Machine-learning estimates, not calculations

At the estimated HSE06 level, F incorporated on the O sublattice paired with interstitial vanadium in monoclinic ZrO₂ (remark: shallow levels aren't counted) shows an E_CBM - E(0/−) of 0.27 eV.